Machine-learning estimates, not calculations

| Crystal | Case | Method | Remark | Result |
|---|---|---|---|---|
| silicon | Al interstitial, q = +3 | surrogate HSE06 | - | migration energy 1.07 eV |
| bulk 2H-MoS2 | first-neighbour pair formed by the Al_Mo substitutional defect and Ga substituting for Mo | ML-estimated HSE06 | shallow levels aren't counted | transition level above valence band (-1/-2) 0.48 eV |